# Properties predicted by machine learning

Compound, Theory, Remark, Schottky barrier height for electrons [eV]
cubic scandium trialuminide (100)/rhombohedral lanthanum aluminate (10-14), ML-r2SCAN+rVV10 with HSE06 band edges, this method failed a lab check, 1.0
cubic HoTl(111)/tetragonal tellurium dioxide (101), ML-r2SCAN+rVV10 with HSE06 band edges, this method failed a lab check; 4f levels left out, 1.0